Estimates, from a fitted model

Columns: ML-estimated bulk modulus [GPa]; ML-estimated Debye temperature [K]; ML-estimated thermal conductivity [W m⁻¹ K⁻¹]
Ta3Ag2Mo3Os2F15: 68 218 1.48
In2Se10Sm4Zn: 56 225 0.77
aluminum monosulfide (AlS): 31.9 323 11.6
GdBi2: 55 152 11.6
In0.6782Mg0.0138Pd0.848Au0.46: 131 205 35.0
BaNaZn2F7: 60 333 1.36
Br13N2: 9.1 115 0.98
TbMgAgF6: 76 331 1.38
Dy6MoO12: 151 405 2.07
Na2PtAs2: 37.5 207 1.54
V4Cd3Cu2O15: 93 380 2.15
LaRhMg2: 59 229 15.3
Ga2AlSb3: 57 279 13.4
Zr0.68Sc0.32O1.9091: 174 594 4.47
CDyRh2Si: 178 336 14.7
Zr2.86N3.42O0.58: 221 563 6.0
DyIrP: 163 266 7.5
LiZn7O12: 123 434 4.03
I4/mcm BO2: 18.1 394 12.1
PbWSe3: 45.7 160 1.38
P42/n MnGe(OH)6: 64 467 2.15
YbC4O9F: 45.5 371 3.46
FeSi(OH)6: 68 548 2.19
P-43n Zn3Al4Si3TeO12: 103 481 3.80